Within ML-r2SCAN+rVV10, a fcc Cu(100)/orthorhombic Bi2TeO5(100) stack (remark: this method failed a lab check) is found to have an ideal work of separation of 0.77 J/m2.
Within ML-r2SCAN+rVV10, a trigonal La2O3(0001)/hexagonal GaN(11-20) stack, fit 2 (remark: this method failed a lab check) is found to have an ideal work of separation of 1.76 J/m2.
Within ML-r2SCAN+rVV10, a trigonal MgO2H2(0001)/B1 NdTe(100) stack (remark: this method failed a lab check) is found to have an ideal work of separation of 0.35 J/m2.
a tetragonal NbAs(103)/hexagonal Sc5Ge3(0001) stack was studied in ML-r2SCAN+rVV10 (remark: this method failed a lab check), where its ideal work of separation equals 2.46 J/m2.